Estimates for ideal, clean interfaces

## Cmcm ZrSi(010) on I4/mcm KN3(001)
ML-predicted r2SCAN+rVV10 results
remark: this method failed a lab check: work of separation
separation work: 0.8 J/m2

## ScPt3(111) [Pm-3m] on a MgMoN2(0001) [P6_3/mmc] substrate
ML-predicted r2SCAN+rVV10 results
remark: this method failed a lab check: work of separation
separation work: 3.23 J/m2

## RuGa2(001) [Fddd] on a PbI2(0001) [P6_3mc] substrate
ML-predicted r2SCAN+rVV10 results
separation work: 0.62 J/m2

## R-3c LaCuO3(11-20) on P-43m Cu3NbS4(110)
ML-predicted r2SCAN+rVV10 results
remark: this method failed a lab check: work of separation
separation work: 1.38 J/m2

## MnPt(110) [P4/mmm] on a Hf2Ge(101) [I4/mcm] substrate
ML-predicted r2SCAN+rVV10 results
separation work: 3.47 J/m2

## KBrO3(11-20) [R3m] on a BaMg2P2(10-11) [P-3m1] substrate
ML-predicted r2SCAN+rVV10 results
separation work: 0.63 J/m2

## SiC(110) (zinc blende type)–NiAl(110) interface
ML-predicted r2SCAN+rVV10 results
remark: this method failed its lab check
ideal work of separation (W_sep): 2.85 J/m2

## SiO2(110) [I-42d] on a PbF2(111) [Fm-3m] substrate
ML-predicted r2SCAN+rVV10 results
separation work: 1.96 J/m2

## ZnPdF6(01-12) [R-3] on a Bi2MgO6(101) [P4_2/mnm] substrate
ML-predicted r2SCAN+rVV10 results
separation work: 0.79 J/m2

## P-3m1 Ta2C(10-10) on Pm-3m MgAg(100)
ML-predicted r2SCAN+rVV10 results
separation work: 3.08 J/m2

## Ni2Ge(001) [Pnma] on a Mg(0001) [P6_3/mmc] substrate
ML-predicted r2SCAN+rVV10 results
separation work: 2.75 J/m2

## Pm-3m Ti3AlN(100) on P-62m TaN(11-20)
ML-predicted r2SCAN+rVV10 results
separation work: 4.2 J/m2

## Sc2O2S(0001) [P6_3/mmc] on an InAs(100) [F-43m] substrate
ML-predicted r2SCAN+rVV10 results
separation work: 0.49 J/m2

## TaMoN(001) [P4/nmm] on a TiRe(100) [Pm-3m] substrate
ML-predicted r2SCAN+rVV10 results
separation work: 5.6 J/m2

## Ir3Ge7(100) [Im-3m] on an InGaSb2(001) [P-4m2] [zincblende (100)] substrate
ML-predicted r2SCAN+rVV10 results
remark: this method failed a lab check: work of separation
separation work: 1.47 J/m2

## Li(110) on Si3N4(10−10) (β-silicon nitride structure)
ML-predicted r2SCAN+rVV10 results
remark: this method failed its lab check
ideal work of separation (W_sep): 1.8 J/m2

## P4/mmm MnPt(001) on Fm-3m CdF2(111)
ML-predicted r2SCAN+rVV10 results
remark: this method failed a lab check: work of separation
separation work: 1.27 J/m2

## Mg(0001) [P6_3/mmc] on a Hf3Te2(001) [I4/mmm] substrate
ML-predicted r2SCAN+rVV10 results
separation work: 0.46 J/m2

## PdAs2(100) [Pa-3] on a FeNi(101) [P4/mmm] substrate
ML-predicted r2SCAN+rVV10 results
separation work: 2.61 J/m2

## Bi(01-12) [R-3m] on a NbAs(101) [I4_1md] substrate
ML-predicted r2SCAN+rVV10 results
separation work: 1.63 J/m2

## Pt2Te3(0001) [R-3m] on a CaSnO3(0001) [R-3] substrate
ML-predicted r2SCAN+rVV10 results
remark: this method failed a lab check: work of separation
separation work: 0.36 J/m2

## PtCoO2(01-12) [R-3m] on a CuAlS2(110) [I-42d] substrate
ML-predicted r2SCAN+rVV10 results
remark: this method failed a lab check: work of separation
separation work: 1.14 J/m2

## TbHg(110) [Pm-3m] on an Au(111) [Fm-3m] substrate
ML-predicted r2SCAN+rVV10 results
separation work: 2.67 J/m2

## BaO-terminated cubic perovskite-structured BaSnO3(001)–Ba(110) interface
ML-predicted r2SCAN+rVV10 results
remark: this method failed a lab check: a work of adhesion's change between two substrates
ideal work of separation (W_sep): 0.9 J/m2

## Ba(110) on YF3(111) (β-YF3 structure)
ML-predicted r2SCAN+rVV10 results
remark: this method failed a lab check: a work of adhesion's change between two substrates
ideal work of separation (W_sep): 0.75 J/m2

## WB(001) [I4_1/amd] on a Zr3O(11-23) [R-3c] substrate
ML-predicted r2SCAN+rVV10 results
separation work: 4.51 J/m2

## AgAlTe2(101) [I-42d] on a ZrCoBi(110) [F-43m] substrate
ML-predicted r2SCAN+rVV10 results
separation work: 1.3 J/m2

## Y(0001) on MgGa2O4(001) (spinel structure)
ML-predicted r2SCAN+rVV10 results
remark: this method failed a lab check: a work of adhesion's change between two substrates
ideal work of separation (W_sep): 2.06 J/m2

## YB6(110) [Pm-3m] on a Cr3C2(100) [Pnma] substrate
ML-predicted r2SCAN+rVV10 results
separation work: 4.04 J/m2

## In(101) [I4/mmm] on a MoO2(010) [P2_1/c] substrate
ML-predicted r2SCAN+rVV10 results
separation work: 0.86 J/m2

## La2O2S(01-11) [P-3m1] on an AgLaOS(001) [P4/nmm] substrate
ML-predicted r2SCAN+rVV10 results
separation work: 1.07 J/m2

## LaMg(110) [Pm-3m] on a ZnIn2Se4(100) [I-4] substrate
ML-predicted r2SCAN+rVV10 results
remark: this method failed a lab check: work of separation
separation work: 1.63 J/m2